crystal, symmetry, case, functional, remark, result
YInO3(11-20)/Bi2TeO5(100) interface, -, -, ML-r2SCAN+rVV10 with HSE06 band edges, -, VBO (YInO3 relative to Bi2TeO5) -0.70 eV
Rh, -, dilute Te solute, ML-r2SCAN, -, solution energy relative to the elemental solute 0.37 eV
GaSb/ZnCdS (37.5% Zn) heterostructure (substrate: GaAs(001)), -, -, ML-HSE06 with spin–orbit coupling, this method failed a lab check, VBO (GaSb relative to Zn0.375Cd0.625S) 2.41 eV
amorphous Ta17Al13.2Sr3.7O66, -, -, ML-r2SCAN, a learned potential made the glass, per-atom formation energy -3.07 eV per atom
LaCrF6, #148, -, ML-r2SCAN+U and HSE06, -, ion-clamped dielectric constant 2.30
GaP(001) covered by NbB, -, -, ML-r2SCAN, -, areal energy density of the interface 1.33 J/m^2
MgReF6, #148, -, ML-r2SCAN+U, -, electron band mass 20.0 m₀
amorphous Si19.8Nb11.6O68.6, -, -, ML-r2SCAN, a learned potential made the glass, predicted gap with tail states 3.70 eV
Y5Al2Sn, #140, -, ML-r2SCAN, -, predicted energy band gap 0.00 eV
Ce5CuSn3, #193, (10-10)-oriented surface, ML-RPBE, -, RPBE adsorption energy of CO -1.70 eV
MnAg4SeS3, #121, -, ML-r2SCAN, -, K_0 56 GPa
Cu5InSe, #123, -, ML-r2SCAN, -, resistivity ρ at 300 K 15.0 μΩ cm